A fitted model's guesses for possibly hypothetical materials (not calculations)

1L-WSe$_2$ supported on HfSiS; ML-r²SCAN+rVV10; unrelaxed work of separation W$_{sep}$: 0.30 J/m²
monolayer ZrNCl on Re(0001); ML-r²SCAN+rVV10; unrelaxed work of separation W$_{sep}$: 0.45 J/m²
1L-SnSe$_2$ supported on Nb$_2$CS$_2$; ML-r²SCAN+rVV10; unrelaxed work of separation W$_{sep}$: 0.26 J/m²
1L-PbI$_2$ supported on Rh (100); ML-r²SCAN+rVV10; unrelaxed work of separation W$_{sep}$: 1.95 J/m²
1L-BiOBr supported on IrO$_2$ (110); ML-r²SCAN+rVV10; unrelaxed work of separation W$_{sep}$: 0.74 J/m²
monolayer MoSi2N4 on graphite; ML-r²SCAN+rVV10; unrelaxed work of separation W$_{sep}$: 0.35 J/m²
monolayer WSSe (S side down) on graphite; ML-r²SCAN+rVV10; unrelaxed work of separation W$_{sep}$: 0.33 J/m²
monolayer SnSe on Y(0001); ML-r²SCAN+rVV10; unrelaxed work of separation W$_{sep}$: 3.91 J/m²
1L-WSSe (S side down) supported on Ir (100); ML-r²SCAN+rVV10; unrelaxed work of separation W$_{sep}$: 1.65 J/m²
monolayer MoTe2 on graphite; ML-r²SCAN+rVV10; unrelaxed work of separation W$_{sep}$: 0.33 J/m²
monolayer BiOI on Ga(010); ML-r²SCAN+rVV10; unrelaxed work of separation W$_{sep}$: 0.26 J/m²
monolayer α-In2Se3 (octahedral In down) on Ti3C2Cl2; ML-r²SCAN+rVV10; unrelaxed work of separation W$_{sep}$: 0.25 J/m²
1L-PdS$_2$ supported on PtTe$_2$; ML-r²SCAN+rVV10; unrelaxed work of separation W$_{sep}$: 0.29 J/m²
1L-GaSe supported on Bi (0001); ML-r²SCAN+rVV10; unrelaxed work of separation W$_{sep}$: 0.23 J/m²
1L-ZrNCl supported on IrTe$_2$; ML-r²SCAN+rVV10; unrelaxed work of separation W$_{sep}$: 0.22 J/m²
1L-ZrNCl supported on CoSi$_2$ (111); ML-r²SCAN+rVV10; unrelaxed work of separation W$_{sep}$: 0.27 J/m²
1L-SnS$_2$ supported on Ag (100); ML-r²SCAN+rVV10; unrelaxed work of separation W$_{sep}$: 0.94 J/m²
1L-GeSe supported on Ru (10-10); ML-r²SCAN+rVV10; unrelaxed work of separation W$_{sep}$: 3.93 J/m²
1L-TiS$_3$ supported on Nb (100); ML-r²SCAN+rVV10; unrelaxed work of separation W$_{sep}$: 6.61 J/m²
monolayer HfS2 on Zr(10-10); ML-r²SCAN+rVV10; unrelaxed work of separation W$_{sep}$: 2.88 J/m²
1L-PdS$_2$ supported on Sb (0001); ML-r²SCAN+rVV10; unrelaxed work of separation W$_{sep}$: 0.30 J/m²
1L-WSSe (Se side down) supported on HfSiS; ML-r²SCAN+rVV10; unrelaxed work of separation W$_{sep}$: 0.30 J/m²
1L-HfSe$_2$ supported on In (001); ML-r²SCAN+rVV10; unrelaxed work of separation W$_{sep}$: 0.43 J/m²
monolayer InSe on NiAl(110); ML-r²SCAN+rVV10; unrelaxed work of separation W$_{sep}$: 0.37 J/m²
1L-PdSe$_2$ supported on TiSe$_2$; ML-r²SCAN+rVV10; unrelaxed work of separation W$_{sep}$: 0.28 J/m²
1L-InSe supported on Ag (111); ML-r²SCAN+rVV10; unrelaxed work of separation W$_{sep}$: 0.59 J/m²
1L-HfSe$_2$ supported on PtTe$_2$; ML-r²SCAN+rVV10; unrelaxed work of separation W$_{sep}$: 0.26 J/m²
monolayer InSe on ZrSiTe; ML-r²SCAN+rVV10; unrelaxed work of separation W$_{sep}$: 0.26 J/m²
monolayer Bi2Te3 on Bi(01-12); ML-r²SCAN+rVV10; unrelaxed work of separation W$_{sep}$: 0.35 J/m²
1L-GeS supported on Cu (110); ML-r²SCAN+rVV10; unrelaxed work of separation W$_{sep}$: 1.72 J/m²
1L-PdS$_2$ supported on TiN (110); ML-r²SCAN+rVV10; unrelaxed work of separation W$_{sep}$: 2.48 J/m²